Estimated by a model fitted to DFT

Calculations on a nearest-neighbor pair of a H atom at an interstitial site and Nb in place of one Hf atom in polar orthorhombic HfO2 with surrogate HSE06 (remark: shallow levels aren't counted) yield a thermodynamic charge transition level (-1/-2) from the valence band of 4.68 eV.